ML estimates for materials that may not exist.

amorphous Zn55In17Al14Sn14 oxide; ML-r2SCAN+rVV10 (remark: a learned potential made the glass); formation energy -1.88 eV/atom
1L-PdS₂ contacted by ZrSiSe; ML-r2SCAN+rVV10 with HSE06 band edges (remark: this method failed a lab check); electron barrier 0.92 eV